Machine-learning estimates, not calculations

rhombohedral B13C2 (01-12) deposited on hexagonal Mg (0001)
functional: ML-r2SCAN+rVV10
interface separation energy: 2.8 J/m²

orthorhombic Cu2SnTe3 (010) deposited on fcc Au (110)
functional: ML-r2SCAN+rVV10
interface separation energy: 1.1 J/m²

Pbcn W2C(101) on P63/mmc Mg(0001)
functional: ML-r2SCAN+rVV10
interface separation energy: 2.8 J/m²

orthorhombic Sr2Sn (100) deposited on hexagonal ZnO (11-20)
functional: ML-r2SCAN+rVV10
interface separation energy: 1.5 J/m²

cubic YZn (100) deposited on cubic Lu2Ti2O7 (100)
functional: ML-r2SCAN+rVV10
remark: this method failed a lab check: work of separation
interface separation energy: 2.1 J/m²

cubic Mo3Ge (100) deposited on hexagonal YCu5 (10-10)
functional: ML-r2SCAN+rVV10
interface separation energy: 3.4 J/m²

P42/mnm GeO2(110) on P31c Ge3N4(10-10)
functional: ML-r2SCAN+rVV10
interface separation energy: 1.2 J/m²

tetragonal ZrS (001) deposited on orthorhombic Nb3B4 (001)
functional: ML-r2SCAN+rVV10
interface separation energy: 2.4 J/m²

L12 Ni3Si (111) deposited on cubic TiIr3 (111)
functional: ML-r2SCAN+rVV10
interface separation energy: 4.6 J/m²

P63/mmc Mo2GaC(0001) on Fd-3m LaPt2(111)
functional: ML-r2SCAN+rVV10
interface separation energy: 3.4 J/m²

trigonal SrMg2N2 (0001) deposited on rhombohedral RbHoSe2 (0001)
functional: ML-r2SCAN+rVV10
interface separation energy: 0.2 J/m²

P4/mmm SrNb4O6(001) on Pm-3m ScAl3(111)
functional: ML-r2SCAN+rVV10
interface separation energy: 1.2 J/m²